Machine-learning estimates, not calculations

hexagonal Ti2InN(0001)/tetragonal BaO2(001) junction; ML-estimated r²SCAN+rVV10 (remark: this method failed a lab check: work of separation); work of separation W_sep 6.6 J/m²
cubic Ni3Ge(111)/orthorhombic RuP2(010) junction; ML-estimated r²SCAN+rVV10 (remark: this method failed a lab check: work of separation); work of separation W_sep 3.1 J/m²
bcc Nb(100)/anti-ThCr2Si2-type Gd2BiO2(001) junction; ML-estimated r²SCAN+rVV10; work of separation W_sep 3.2 J/m²
cubic CsPbF3(110)/cubic CdS(110) junction; ML-estimated r²SCAN+rVV10; work of separation W_sep 0.5 J/m²